Estimates, from a fitted model

# ML-estimated thermal conductivity [W/(m K)]; ML-estimated heat of formation [eV/atom]; ML-estimated melting point [K]; ML-estimated volume per atom [Å³]; ML-estimated highest phonon frequency [cm-1]
CeAlCo 4.71 -0.49 1264 18.85 334
BiAgTeO 0.61 -0.60 1071 21.3 367
TbMn2S4 1.57 -1.5 1542 20.0 355
Rh₃GdBa₄O₁₀ 1.60 -2.4 1810 15.22 681
Cr3Ga0.96Rh0.04 10.9 -0.12 1691 12.65 301
In₂Se₅ 0.71 -0.43 889 27.5 258
Mo₃RbF₁₉ 1.11 -2.6 375 15.41 833